Rough figures, taken from calculations and perturbed at random.

In approximate HSE06 + spin-orbit coupling, the CBM of In$_{0.5625}$Al$_{0.4375}$As$_{0.5625}$P$_{0.4375}$ relative to InP associated with InP/In0.5625Al0.4375As0.5625P0.4375 on InP(001) is 0.24 eV.
Going by approximate DFT-r2SCAN, the interfacial segregation energy (Ge bulk reference) for In_Ge or In_Si at the Ge/Si$_{0.25}$Ge$_{0.75}$(001) heterointerface (1.59×10¹⁴ per cm²) (remark: the alloy is an ordered stand-in) should be 0.00 eV.
The approximate HSE06 + spin-orbit coupling value of the VBM of Hg$_{0.625}$Zn$_{0.375}$S$_{0.3125}$Se$_{0.6875}$ relative to Hg$_{0.4375}$Mg$_{0.5625}$S$_{0.9375}$Se$_{0.0625}$ for a Hg$_{0.625}$Zn$_{0.375}$S$_{0.3125}$Se$_{0.6875}$/Hg$_{0.4375}$Mg$_{0.5625}$S$_{0.9375}$Se$_{0.0625}$ heterostructure, strained to InP (001) is 0.49 eV.
We consider Bi in place of As or P at the interface of In0.5Ga0.5As on InP(001) (1.43×10¹⁴ per cm²), for which the approximate DFT-r2SCAN energy difference ΔE (P site in the 2nd InP atomic plane minus main interfacial site) is -0.02 eV.
System: an Al-on-Ga substitution neighboring an Al-on-Ga substitution in InGaZnO$_4$ (IGZO) (P2/m, an ordered alloy); functional: approximate DFT-HSE06; pairing energy (neutral defects, > 0 is attractive): about -0.1 eV.
With the approximate DFT-HSE06 functional, the metastable (+/0) CTL below the CBM for a F-on-O substitution neighboring a Zr-on-Si substitution in alpha-quartz silicon dioxide (P3$_2$21) works out to about 1.7 eV.
If you need the (2+/+) CTL above the VBM for a vacancy on the N sublattice neighboring a vacancy on the Si sublattice in β-silicon nitride (P6$_3$/m), approximate DFT-r2SCAN gives about -0.29 eV.
In approximate HSE06 (VASP, unrelaxed, spin: True), the shift in the Schottky barrier for electrons associated with Ga for Si in plane 2 (site 3, with 2 Ge and 2 Si as neighbours) at a contact of amorphous Ti0.50(Si,Ge)0.50 on Si0.5Ge0.5, wide sample 6 is about 0.14 eV.
Approximate DFT-r2SCAN puts the upper bound on the migration barrier in the (2 0 1) plane for La hopping between interstitial positions in β-gallium(III) oxide (3+ charge state) (remark: r2SCAN's barrier changed by +0.32 eV from the smaller supercell to the larger, so it may not be converged in the cell's size; In r2SCAN a form with the displaced host atom further from the guest, or the host further rearranged, lies up to 0.8 eV below the lowest compact form; The r2SCAN search in 90 sites also met a path whose top is at only about 1.1 eV) at 1.88 eV.
For the pairing energy (Ca$_\text{Ga}$[0] + H$_\text{i}$[+] → (Ca$_\text{Ga}$–H$_\text{i}$)[+], > 0 is attractive) for a Ca-on-Ga substitution neighboring an interstitial H atom in wurtzite gallium(III) nitride (P6$_3$mc), the approximate DFT-HSE06 value is about 1.28 eV.
Question: For a-Al$_2$O$_3$ with a W overlayer (remark: a learned potential made the glass), what is the rigid work of separation in approximate DFT-r2SCAN? Answer: about 2.21 J/m^2.
When N_Ge or N_Si at the Ge/Si(110) interface (1.59×10¹⁴ per cm²) (remark: another sort of site lies lower) is treated with approximate DFT-HSE06, the interfacial segregation energy (Si bulk reference) is -0.2 eV.
